Surrogate-model predictions

estimated r2SCAN+rVV10 run on cubic LaRh2 (100) grown on cubic LaMg (110) finished: work of separation = 2.84 J/m²
estimated r2SCAN+rVV10 run on hexagonal Ti2AlC (0001) grown on orthorhombic ZrTe5 (010) finished: work of separation = 2.33 J/m²